Machine-learning estimates, not calculations

## rutile-type RuO2(110)/hexagonal TiSe(10-10)
ML-r2SCAN+rVV10 results
work of separation W_sep: 1.85 J/m^2

## hexagonal AlB2(10-11)/hexagonal V2AlC(0001)
ML-r2SCAN+rVV10 results
work of separation W_sep: 4.7 J/m^2

## Im-3m Na(110) on Fd-3m Lu2Sn2O7(110)
ML-r2SCAN+rVV10 results
remark: this method failed a lab check: work of separation
work of separation W_sep: 1.79 J/m^2

## orthorhombic Pb3O4(110)/cubic BeS(111)B
ML-r2SCAN+rVV10 results
work of separation W_sep: 1.34 J/m^2

## B1 LaBi(100)/cubic TaN(100)
ML-r2SCAN+rVV10 results
work of separation W_sep: 1.23 J/m^2

## monoclinic MgV2O6(001)/trigonal BaMg2Sb2(0001)
ML-r2SCAN+rVV10 results
work of separation W_sep: 0.53 J/m^2

## cubic Cu3VS4(100)/cubic AgCl(100)
ML-r2SCAN+rVV10 results
work of separation W_sep: 0.89 J/m^2

## trigonal TiSe2(0001)/spinel ZnCr2O4(111)
ML-r2SCAN+rVV10 results
remark: this method failed a lab check: work of separation
work of separation W_sep: 0.38 J/m^2

## rhombohedral Sr3P2O8(01-15)/rhombohedral SrCN2(11-20)
ML-r2SCAN+rVV10 results
work of separation W_sep: 0.82 J/m^2

## Cu3Au-type HfIr3(100)/trigonal SnSe2(0001)
ML-r2SCAN+rVV10 results
remark: this method failed a lab check: work of separation
work of separation W_sep: 3.21 J/m^2

## P63/mmc Pt2Si3(0001) on Cmcm TiSi2(010)
ML-r2SCAN+rVV10 results
work of separation W_sep: 3.23 J/m^2

## Fd-3m Ti2C(111) on Pm-3m TbHg(111)
ML-r2SCAN+rVV10 results
work of separation W_sep: 3.16 J/m^2